Crystal, Space group, Theory, Linear-in-k valence-band spin-splitting parameter [eV Å]
LiYAsBr, P4/nmm, ML-r2SCAN+SOC, 0.0000